Every entry in this file is a machine-learned estimate of what the listed functional would return, not a calculated or measured result. Some random noise has been added.

For reference, the ML-r2SCAN segregation energy per dopant atom for the Mo interstitial at the Si(001) face beneath a layer of ScRu (relaxed from COD 1523180) (remark: an idealized interface) is -1.9 eV.
The ML-r2SCAN data give the solute segregation energy (energy with the dopant at its preferred interface site less that with it in the semiconductor) for the Zn interstitial at the buried interface of Ru (hcp)-covered Si(110) (remark: an idealized interface) as about -2.3 eV.
The short answer is that the ML-r2SCAN bulk-to-interface segregation energy for a single Co interstitial at an interface site in the CaSi (CrB type)/Ge(001) stack (remark: an idealized interface) is -1.6 eV.
Checked the ML-r2SCAN bulk-to-interface transfer energy (dopant energy at the best interface site minus that in the semiconductor) for Nb at an interstitial site at the interface that Si(001) forms with GdSi2 (remark: an idealized interface) and got about -2.98 eV.
With ML-r2SCAN, the segregation energy (negative when the best interface site is more stable than a site inside the semiconductor) for an interstitial Pt atom at the plane of contact between Nb and SiGe(110) (remark: an idealized interface) is -3.2 eV.
